{"formula": "Ir2Zr2Sn", "sg": "Immm, No. 71", "xc": "ML-PBEsol + SOC", "bulk resistivity at room temperature [μΩ·cm]": 49}
{"formula": "Na3PdSc3O8", "sg": "R-3m, No. 166", "xc": "ML-r²SCAN", "optical dielectric constant": 4.1}
{"formula": "VNbW3O12", "sg": "P-1", "case": "(1-10) surface", "xc": "ML-RPBE", "DFT-RPBE adsorption energy E_ads of H [eV]": 0.0}
{"formula": "Sn3Ge2Te4Se6F5", "sg": "P1, No. 1", "case": "calculated at 300 K", "xc": "ML-r²SCAN", "k_L (no isotope scattering) [W/m·K]": 0.7}
{"formula": "Cu2HfI6", "sg": "C2/m, No. 12", "case": "(11-2)-oriented surface, from the bulk band edges", "xc": "ML-r2SCAN+rVV10", "E_vac − E_VBM [eV]": 5.5}
{"formula": "Ca3Si2", "sg": "R-3, No. 148", "case": "(10-11)-oriented surface", "xc": "ML-r²SCAN", "surface energy per unit area [J m⁻²]": 0.7}
{"formula": "BiGaTeO6", "sg": "P312, No. 149", "case": "copper interstitial, Δμ at the growth limit of lowest defect ΔH_f", "xc": "ML-r2SCAN with HSE06 band edges", "remark": "further charges may be stable", "energy of defect formation with the Fermi level at the gap centre [eV]": 1.9}
{"formula": "non-crystalline Ta16Se33As51", "xc": "ML-r2SCAN+rVV10", "remark": "a learned potential made the glass", "density [g/cc]": 5.8}